Neural-network predictions for known or invented materials (not calculations)

URa<sub>2</sub>K<sub>3</sub>O<sub>6</sub> (No. 12); ML-r²SCAN+U; electron effective mass 1.85 m_e